Task: estimate the ML-HSE06 hybrid DFT result for Mg2ZrGe2 (space group P-3m1).
Answer: predicted bandgap 0.00 eV